Learned estimates of DFT results for materials that may not exist

According to ML-r2SCAN+rVV10, Ba2LuS3Br (P4/nmm, no. 129) has an energy of formation of -2.44 eV per atom.